Read every value below as a machine-learned estimate of what the stated method would give, not as a calculation or measurement. Some random noise has been added.

For the binding energy (neutral defects, positive = bound) for the W–Sb complex (W$_\text{i}$–Sb$_\text{O}$) in rhombohedral lanthanum aluminum oxide (R$\bar{3}$c), the ML-estimated DFT-HSE06 value is 4.6 eV.
The ML-estimated DFT-r2SCAN value of the segregation energy (best interface site versus semiconductor bulk, negative values favour pile-up) for Nb on SiGe(110) with the As_Si substitutional defect at the interface (remark: an idealized interface) is about -1.1 eV.
This section concerns a Na–Pd defect pair (Naᵢ–Pdᵢ) in Cu₂O (Pn3̄m), whose binding energy E_b for neutral pair from neutral constituents (positive = bound) in ML-estimated DFT-HSE06 is 1.16 eV.
We consider Mo₂C(101) coated with Mo(110), with 13.0 atoms/nm² of Cl at the boundary (remark: not checked against measurements), for which the ML-estimated DFT-r2SCAN relaxed separation work (lower of the values for leaving the impurity on the film or on the substrate) is 1.96 J m⁻².
What does ML-estimated DFT-HSE06 give for the association energy (> 0 is attractive) for neutral defects of Pt_Ge-Ti_Ge in Ge? about 1.0 eV.
The pairing energy for neutral pair from neutral constituents (positive = bound) for Ga on Ge's site next to interstitial Fe in zinc-blende SiGe (F-43m, an ordered alloy), according to ML-estimated DFT-HSE06, is about 1.48 eV.
For the association energy (neutral defects, positive means attraction) for a nearest-neighbor N_Si–C_Si pair in diamond cubic silicon, the ML-estimated DFT-HSE06 value is about 0.5 eV.
